Surrogate-model predictions

When a film of P6₃/mmc NbSe₂(0001) on P6₃/mmc YSF(0001) is calculated with ML-estimated r2SCAN+rVV10 (remark: this method failed a lab check: work of separation), the work of interfacial separation is 0.3 J/m².
When a film of P6₃/mmc Ho(101̄0) on Pm3̄m YbHg(100) is calculated with ML-estimated r2SCAN+rVV10, the work of interfacial separation is 2.5 J/m².
We ran ML-estimated r2SCAN+rVV10 on a film of Fm3̄m TaC(100) on Fm3̄m LaS(100) and found that its work of interfacial separation is 1.3 J/m².
We ran ML-estimated r2SCAN+rVV10 on I4/mcm CuAl2(211) on Cmcm ZrGe2(001) and found that its work of interfacial separation is 2.1 J/m².
When Fdd2 Au2O3(110) on P63/mmc WSe2(0001) is calculated with ML-estimated r2SCAN+rVV10, the work of interfacial separation is 0.8 J/m².
We ran ML-estimated r2SCAN+rVV10 on a film of R3̄m BaSiF₆(112̄0) on P6₃/mmc InSe(0001) and found that its work of interfacial separation is 0.2 J/m².
When a film of F4̄3m CdS(100) on P4/nmm AgLaOS(102) is calculated with ML-estimated r2SCAN+rVV10, the work of interfacial separation is 0.9 J/m².
We ran ML-estimated r2SCAN+rVV10 on a film of Fdd2 Y₃Ge₅(001) on I4₁/amd YSi₂(001) and found that its work of interfacial separation is 2 J/m².